{"compound": "KTa₀.₅Sb₀.₅O₃/K₀.₅Na₀.₅SbO₃ heterojunction, pseudomorphic on PbZr₀.₅Hf₀.₅O₃(001)", "method": "an ML model of a dielectric-dependent hybrid with spin–orbit coupling", "remark": "this method failed a lab check", "electron barrier from the first layer into the second [eV]": -2.80}
{"compound": "Cs₂CuVO₅", "space_group": "P2/m, monoclinic", "method": "ML-r²SCAN+U", "remark": "without LO-TO splitting", "highest zone-center phonon [cm⁻¹]": 934}